Estimates, from a fitted model

Similarly, the ML-estimated Debye temperature Θ_D of Al14H8Ga2Se3 is 360 kelvins.
Hi all, just a reminder that the ML-estimated band-gap energy of Sb0.61Bi0.39OBr [Pnma] is 2.49 electronvolts.
Properties of Si0.05W0.95S2
ML-estimated band gap E_g: 2.55 electronvolts
Q: What is the ML-estimated relative permittivity of BaSr2ZnSi2O8?
A: 13.
Properties of K4Ca2Mg(SiP3)2 (C2/m)
ML-estimated volume per atom V₀: 25.4 Å³ per atom
At ambient conditions the ML-estimated band gap of SnBi3As0.04Sb0.96Te7 is 0.22 eV.
Fe2Se4As is associated with an ML-estimated band-gap energy of 0.93 eV.
Pt(BPr)2 -> ML-estimated heat conductivity: 3.20 W m⁻¹ K⁻¹